Surrogate-model predictions

Task: estimate the ML-predicted r2SCAN+rVV10 result for the CuBSe2(103)/CaPtO3(001) interface.
Answer: work of separation 1.09 J/m²

Q: What does ML-predicted r2SCAN+rVV10 give for the RuB2(110)/GaGeTe(0001) interface (remark: this method failed a lab check: work of separation)?
A: The work of separation is 0.5 J/m².

Q: What does ML-predicted r2SCAN+rVV10 give for I-42d CuGaTe2(110) on P3221 SiO2(01-11)?
A: The work of separation is 0.69 J/m².

Task: estimate the ML-predicted r2SCAN+rVV10 result for R-3m Sb2Te3(0001) on Fm-3m MgS(100).
Answer: work of separation 0.3 J/m²

Q: What does ML-predicted r2SCAN+rVV10 give for Pbcm PbO(100) on P63/mmc InSe(0001)?
A: The work of separation is 0.29 J/m².

Q: What does ML-predicted r2SCAN+rVV10 give for P63/mmc Ru(0001) on Cmc21 MoP2(111)?
A: The work of separation is 3.88 J/m².

Q: What does ML-predicted r2SCAN+rVV10 give for the RbSmS2(10-11)/Rb2O(110) interface?
A: The work of separation is 0.7 J/m².

Q: What does ML-predicted r2SCAN+rVV10 give for C2/m Pt3Si(10-1) on Cmc21 BaZnF4(110) (remark: this method failed a lab check: work of separation)?
A: The work of separation is 1.19 J/m².

Q: What does ML-predicted r2SCAN+rVV10 give for Cu(001) on top of molybdenum disilicide-structured MoSi2(101) (remark: this method has passed no lab check, and failed one on pairs that react)?
A: The work of separation is 3.31 J/m².

Q: What does ML-predicted r2SCAN+rVV10 give for the TiSi2(001) [Cmcm]/ZrTe2(0001) interface?
A: The work of separation is 0.6 J/m².

Task: estimate the ML-predicted r2SCAN+rVV10 result for the Nb3B2(100)/Ta5B6(010) interface.
Answer: work of separation 6.87 J/m²

Task: estimate the ML-predicted r2SCAN+rVV10 result for the Ti2GaC(0001)/Ga2Te5(100) interface (remark: this method failed a lab check: work of separation).
Answer: work of separation 2.83 J/m²

Task: estimate the ML-predicted r2SCAN+rVV10 result for the HoTe(100)/Ir2P(100) interface.
Answer: work of separation 2.99 J/m²

Q: What does ML-predicted r2SCAN+rVV10 give for RuAl(110) on PtCoO2(11−20) (delafossite structure) (remark: this method has passed no lab check, and failed one on pairs that react)?
A: The work of separation is 3.01 J/m².

Task: estimate the ML-predicted r2SCAN+rVV10 result for Pnnm PtO2(110) on Fm-3m RbI(100).
Answer: work of separation 0.71 J/m²

Q: What does ML-predicted r2SCAN+rVV10 give for Li(110) on top of rock salt-structured LiF(110) (remark: this method failed a lab check: a work of adhesion's change between two substrates)?
A: The work of separation is 0.8 J/m².